# Predictions of a model fitted to DFT (not calculations)

When K3Ta(O2)4 [I-42m] is calculated with ML-DFT-r2SCAN, the hole mass is 6 m_e.